# Properties predicted by machine learning for possibly hypothetical materials (not simulated directly)

Calculations on Si–Y–Hf–Ti–O glass (22.2 at.% Si, 5.1 at.% Y, 4.4 at.% Hf, 2.4 at.% Ti and 65.8 at.% O) with ML-r2SCAN+rVV10 (remark: a learned potential made the glass) yield a dens. of 3.7 g/cm^3. Calculations on CoGa2Hf [I4mm] with ML-r2SCAN yield an estimated bandgap energy of 0.0 eV. With ML-r2SCAN+rVV10, we obtain for Pt at infinite dilution in Sb [R-3m] a ΔH_sol (elemental solute reference) of 0.1 eV. Calculations on a neutral N vacancy in V4CrGaN4 [P-3m1] (N-rich) with ML-r2SCAN yield a formation energy E_f of 1.8 eV.